These calculated values have been blurred a little, so none is exact.

Evaluating the top of the highest hop in which the guest moves for N migration by the vacancy mechanism in WS2 (P63/mmc, bulk 2H, on S's site, paired with a vacancy of S, charge -1) with approximate r²SCAN gives about 3.45 eV.
The table lists the approximate r²SCAN top of the highest hop in which the guest moves for migration of the S_{O}–V_{O} pair in bixbyite indium oxide (q = +2) as 2.20 eV.
Next is migration of the Sn_{La}–V_{La} pair in hexagonal lanthanum oxide (q = -2), where approximate HSE puts the top of the highest hop in which the guest moves at 1.69 eV.
For Sc migration by the vacancy mechanism in ZnTe (F-43m, zinc-blende, on Zn's site, paired with a vacancy of Zn, charge -1), the top of the highest hop in which the guest moves at the approximate r²SCAN level of theory is about 0.71 eV.
With the approximate r²SCAN functional, the top of the highest hop in which the guest moves for migration of the Be_{Cd}–V_{Cd} pair in cadmium telluride (CdTe) (q = -2) (remark: The lowest form's or the saddle's largest moves, in the smaller cell and then in HSE06, add up to over 0.8 Å, so HSE06's value is less sure) works out to about 0.98 eV.
Evaluating the top of the highest hop in which the guest moves for C migration by the vacancy mechanism in Al2O3 (R-3c, corundum, on O's site, paired with a vacancy of O, charge -2) (remark: At the highest saddle the closed shell isn't the lowest electronic state) with approximate HSE gives 3.57 eV.
According to approximate r²SCAN, the top of the highest hop in which the guest moves for C migration by the vacancy mechanism in BN (P63/mmc, hexagonal, on N's site, paired with a vacancy of N, charge 0) equals 5.2 eV.
For the top of the highest hop in which the guest moves for migration of the Si_{Nb}–V_{Nb} pair in niobium (Nb), the approximate r²SCAN value is about 0.9 eV.
Result for Sn migration by the vacancy mechanism in In2O3 (Ia-3, bixbyite, on In's site, paired with a vacancy of In, charge -2), approximate r²SCAN level, top of the highest hop in which the guest moves: about 2.0 eV.
Our approximate r²SCAN estimate of the top of the highest hop in which the guest moves for migration of the Re_{Cu}–V_{Cu} pair in copper (Cu) (remark: The lowest form has the vacancy as far from the guest as the definition allows, so they may repel, and be kept together only by the definition) is 1.70 eV.
In the approximate r²SCAN description of migration of the P_{N}–V_{N} pair in hexagonal boron nitride (q = +1), the top of the highest hop in which the guest moves is about 4.5 eV.
The entry for migration of the N_{O}–V_{O} pair in monoclinic zirconia (q = +1) records the approximate HSE top of the highest hop in which the guest moves as 2.01 eV.
